Within ML-HSE06, Gd$_8$Nb$_7$O$_{22}$ (Ccc2) is found to have an estimated band gap of 1.15 eV.